{"formula": "ZrFeBr6", "sg": "No. 15", "xc": "ML-r2SCAN+U and HSE06", "ion-clamped dielectric constant": 3.9}